Machine-learning estimates, not calculations

With ML-predicted r²SCAN+rVV10, we obtain for Pnnm FeP2(010) on P2/c GdTaO4(001) a work of separation of 1.27 J/m^2.

Calculations on the BaS₃(100)/Ge(111) interface with ML-predicted r²SCAN+rVV10 yield a work of separation of 1.19 J/m^2.

With ML-predicted r²SCAN+rVV10, we obtain for the MgTiO₃(011̄2)/IrF₃(011̄2) interface a work of separation of 2.2 J/m^2.

With ML-predicted r²SCAN+rVV10, we obtain for I4/mcm Mo2B(101) on Pm-3m HoTl(110) a work of separation of 3.33 J/m^2.

With ML-predicted r²SCAN+rVV10, we obtain for the SmRh(100)/Hf₃Al₃C₅(0001) interface a work of separation of 3.96 J/m^2.

Calculations on R-3m RbLaSe2(0001) on F-43m GaAs(111)A with ML-predicted r²SCAN+rVV10 yield a work of separation of 0.22 J/m^2.

With ML-predicted r²SCAN+rVV10, we obtain for the Nb₃B₄(001)/Sr₃SnO(100) interface a work of separation of 1.98 J/m^2.

With ML-predicted r²SCAN+rVV10, we obtain for the CrN(100)/BaS(100) interface a work of separation of 0.79 J/m^2.

With ML-predicted r²SCAN+rVV10, we obtain for P6/mmm TaB2(10-11) on R3m GeTe(11-20) (remark: this method failed a lab check: work of separation) a work of separation of 1.41 J/m^2.

With ML-predicted r²SCAN+rVV10, we obtain for the Ca(100)/Co₂AlSi₂(112̄0) interface a work of separation of 2.16 J/m^2.

Calculations on Pm-3m LuMg(111) on F-43m AlSb(100) with ML-predicted r²SCAN+rVV10 (remark: this method failed a lab check: work of separation) yield a work of separation of 2.65 J/m^2.

With ML-predicted r²SCAN+rVV10, we obtain for the CdZnTe₂(100) [zincblende (110)]/ScVO₄(100) interface a work of separation of 0.5 J/m^2.

With ML-predicted r²SCAN+rVV10, we obtain for P6/mmm TaB2(0001) on Fm-3m Na2Se(111) (remark: this method failed a lab check: work of separation) a work of separation of 0.62 J/m^2.

Calculations on Fm-3m Al(110) on P63/mcm Hf5Ge3(10-10) with ML-predicted r²SCAN+rVV10 yield a work of separation of 3.33 J/m^2.

Calculations on the HgIn(101̄4)/As₂Te₃(001) interface with ML-predicted r²SCAN+rVV10 (remark: this method failed a lab check: work of separation) yield a work of separation of 0.67 J/m^2.

With ML-predicted r²SCAN+rVV10, we obtain for the TaP(001)/Hf₂Te(001) interface a work of separation of 2.6 J/m^2.

With ML-predicted r²SCAN+rVV10, we obtain for the Ru(101̄1)/YPO₄(110) interface (remark: this method failed a lab check: work of separation) a work of separation of 1.03 J/m^2.

With ML-predicted r²SCAN+rVV10, we obtain for WO₃(1̄01) with a Li(110) overlayer (remark: this method failed a lab check: a work of adhesion's change between two substrates) a work of separation of 2.07 J/m^2.

Calculations on I4/mmm Pa(101) on P-3m1 Rb2PtC2(10-10) with ML-predicted r²SCAN+rVV10 (remark: this method failed a lab check: work of separation) yield a work of separation of 0.98 J/m^2.

Calculations on the LaMg₃(111)/Ir(100) interface with ML-predicted r²SCAN+rVV10 yield a work of separation of 4.4 J/m^2.

Calculations on Fm-3m Ag(110) on R-3m NaHF2(11-20) with ML-predicted r²SCAN+rVV10 (remark: this method failed a lab check: work of separation) yield a work of separation of 0.39 J/m^2.

With ML-predicted r²SCAN+rVV10, we obtain for the PtTe(0001)/NiSb(101̄0) interface a work of separation of 0.58 J/m^2.

Calculations on the Ir₃Si₄(100)/Zr(0001) interface with ML-predicted r²SCAN+rVV10 yield a work of separation of 4.24 J/m^2.

Calculations on rutile-type GeO₂(110) with a Pb(111) overlayer with ML-predicted r²SCAN+rVV10 (remark: this method failed a lab check: a work of adhesion's change between two substrates) yield a work of separation of 0.72 J/m^2.